Estimates, from a fitted model

ML-estimated lattice parameter a [Å]
P4/nmm TmCoSi, 5.17
F-43m Cd5Pd10Si16, 9.5
P42/mnm Y(Co2Ge)2, 7.0
Fd-3m RbBaCrCl6, 9.4
I4/mmm La1.1Ba0.9CoO4, 3.92
R-3m Sc3.95Mg0.05Pd2CuZn, 4.68
P6/mmm Hf2La, 5.22
P-62m Gd0.14Y0.86PtMg, 8.0
F-43m TmFeCu4, 6.6
P63mc Cd2AsN3, 4.59
P4mm SrTbFeCuO5, 3.86
I4/mmm Sr0.82Ba1.18TiO4, 4.15
P4/nmm Ba0.62Sr0.38BeF4, 5.83
P-62m Ti5.4Sc0.6Si2B, 7.9
P6/mmm Co5Pd, 3.16
P-6m2 Ba5Ge5Pb, 8.0
P-62m YbInSn, 5.96
P-62c RbAg5O3, 10.3
P4/mbm K2.7Cs0.3SiF7, 8.2
Pm-3n In3Ag0.3Ba0.7, 7.0
I4_1/a CaTiFe2H4O8, 7.0
R-3m CsInO2, 3.56
P4_2/mnm K3H3Pt0.15Pd0.85, 8.2
P-62m Ce16Ni12Au, 9.7
P6_3/mmc Rb3Mo2F9, 5.53
P63/mmc LuMg2, 5.93
R-3 CaCrSnP3O12, 8.7
Fd-3m Al2Fe0.13Co0.87O4, 8.2
P4/nmm ScMnCu2PO3, 3.94
I4/mmm Rh2CoAs, 3.72
I-4 TaICl4, 8.9
I4_1/acd LaNb2RbO7, 4.57